Task: estimate the ML-r2SCAN+rVV10 result for C10H18O4Sn2 (P-1, no. 2).
Answer: electron band mass 2.64 m_e

Task: estimate the ML-r2SCAN+rVV10 with HSE06 band edges result for Tm on Sr's site in Sr3AlP3 (Cmce) (in the growth that favours it most) (remark: further charges may be stable).
Answer: midgap formation energy 0.58 eV

Q: What does ML-r2SCAN meta-GGA give for Zn9Cu2Se9O28 (Ama2, no. 40)?
A: The static k value is 8.9.

Task: estimate the ML-r2SCAN meta-GGA result for BaCdSe4O10 (P4/mmm, no. 123).
Answer: average LTC at 300 K excluding isotope scattering, from r2SCAN Boltzmann transport calculations 1.08 W/mK